Machine-learning estimates, not calculations

Si occupying one C site next to an interstitial Cu atom in 4H-SiC (P63mc) was studied in ML-estimated HSE06 (remark: shallow levels aren't counted), where its ε(+1/0) above the valence band maximum equals 2.65 eV.
The V_Si-F_i complex in alpha-quartz SiO2 was studied in ML-HSE06 (remark: shallow levels aren't counted), where its -3/-5 ionization level above the VBM equals 6.27 eV.
La at a site normally held by Hf adjacent to Re substituting for Zr in Hf0.5Zr0.5O2 in hafnia's polar orthorhombic form, with Hf and Zr in alternate (001) planes was studied in estimated HSE06 (remark: shallow levels aren't counted), where its location of ε(+2/+1) above the valence band edge equals 2.61 eV.
The Cu_Sn-P_O complex in alpha-SnO (P4/nmm) was studied in ML-HSE06 (remark: shallow levels aren't counted), where its transition level above valence band (+1/0) equals 0.15 eV.
Fe substituting for La in the first coordination shell of P at a site normally held by O in hexagonal La2O3 (P-3m1) was studied in ML-HSE06 (remark: shallow levels aren't counted), where its ε(+1/0) − E_V equals 2.76 eV.
A complex of phosphorus replacing an oxygen atom and rhenium substituting for hafnium in ferroelectric orthorhombic HfO2 was studied in estimated HSE06 (remark: shallow levels aren't counted), where its -5/-6 level relative to the VBM equals 5.94 eV.
Within estimated HSE06, the nearest-neighbour pair of an extra O atom between lattice sites and the Ta-on-Y substitution in cubic Y2O3 (Ia-3) (remark: shallow levels aren't counted) is found to have a transition level above valence band (0/-1) of 4.9 eV.
A complex of Mg in place of one Ga atom and an Y_Ga substitution in wurtzite GaN was studied in ML-HSE06 (remark: shallow levels aren't counted), where its 0/-1 level, VBM-referenced equals 0.21 eV.
One K atom in an interstitial position and S on the O sublattice on neighbouring sites in monoclinic ZrO2 (P21/c) was studied in ML-estimated HSE06 (remark: shallow levels aren't counted), where its +1/0 thermodynamic level (from VBM) equals 5 eV.
Within ML-predicted HSE06, one Sb atom in place of a host Si atom in the first coordination shell of Se at a site normally held by Si in Si-I (remark: shallow levels aren't counted) is found to have a +2/+1 charge-state transition energy above the VBM of 0.02 eV.
Sn on Zn's site next to interstitial Li in wurtzite ZnO was studied in ML-estimated HSE06 (remark: shallow levels aren't counted), where its ε(+3/+1) − E_V equals 1.92 eV.
A nearest-neighbor pair of Ta on the Ga site and La in place of one Ga atom in beta-Ga2O3 was studied in surrogate HSE06 (remark: shallow levels aren't counted), where its +1/0 ionization level above the VBM equals 3.82 eV.
Within ML-estimated HSE06, substitutional magnesium on the molybdenum sublattice paired with substitutional magnesium on the molybdenum sublattice in bulk 2H-MoS2 (remark: shallow levels aren't counted) is found to have a E(-2/-3) − E_VBM of 0.98 eV.
Within surrogate HSE06, P replacing an O atom next to Sb on the Ti site in tetragonal SrTiO3 (remark: shallow levels aren't counted) is found to have a +8/+6 level, VBM-referenced of 0.9 eV.
Within ML-estimated HSE06, Fe occupying one In site and Al at a site normally held by Zn on neighbouring sites in crystalline InGaZnO4, with Ga and Zn ordered in rows (remark: shallow levels aren't counted) is found to have a transition level above valence band (+1/0) of 2.21 eV.
Within estimated HSE06, Zn at a site normally held by Si next to Zn substituting for Si in β-Si3N4 (remark: shallow levels aren't counted) is found to have a transition level above valence band (0/-1) of 0.76 eV.
The first-neighbour pair formed by Ga substituting for In and As at a site normally held by In in zinc-blende InP (F-43m) was studied in estimated HSE06 (remark: shallow levels aren't counted), where its ε(+1/0) − E_V equals 0.89 eV.
Within ML-estimated HSE06, a complex of fluorine replacing an oxygen atom and a manganese atom occupying an aluminum site in α-Al2O3 (R-3c) (remark: shallow levels aren't counted) is found to have a transition level above valence band (+3/+2) of 0.27 eV.
Ti in place of one Be atom paired with interstitial Ni in wurtzite BeO was studied in ML-HSE06 (remark: shallow levels aren't counted), where its +4/+3 thermodynamic level (from VBM) equals 1.69 eV.
One Fe atom in place of a host Mg atom paired with S occupying one O site at nearest-neighbour distance in MgO (Fm-3m) was studied in surrogate HSE06 (remark: shallow levels aren't counted), where its thermodynamic charge transition level (-1/-2) from the valence band equals 6.39 eV.
The first-neighbour pair formed by a single F interstitial and one Ge atom in place of a host C atom in diamond was studied in estimated HSE06 (remark: shallow levels aren't counted), where its 0/-1 thermodynamic level (from VBM) equals 0.68 eV.
Substitutional Li on the Ca site next to interstitial Be in fluorite CaF2 was studied in ML-estimated HSE06 (remark: shallow levels aren't counted), where its energy of the +1/-1 transition above the valence band top equals 7.34 eV.
Within ML-HSE06, N at a B site paired with Zn replacing a B atom in hexagonal BN (remark: shallow levels aren't counted) is found to have a E(+1/0) − E_VBM of 1.55 eV.
Within ML-HSE06, an extra, interstitial Ni atom beside a missing In atom in bixbyite In2O3 (Ia-3) (remark: shallow levels aren't counted) is found to have a +2/+1 charge-state transition energy above the VBM of 1.03 eV.